Surrogate-model predictions

According to surrogate r2SCAN+rVV10, SmRh(111) on a RbTbSe2(0001) substrate (remark: this method failed a lab check: work of separation) has a separation work of 0.56 J m⁻².
According to surrogate r2SCAN+rVV10, Mo5Si3(110) on a PtTe(0001) substrate has a separation work of 1.85 J m⁻².
At the surrogate r2SCAN+rVV10 level, Zr2InN(0001) on a Sb2Se3(100) substrate (remark: this method failed a lab check: work of separation) shows a separation work of 3.02 J m⁻².
According to surrogate r2SCAN+rVV10, PaAs2(001) on a CaTe(100) substrate (remark: this method failed a lab check: work of separation) has a separation work of 0.4 J m⁻².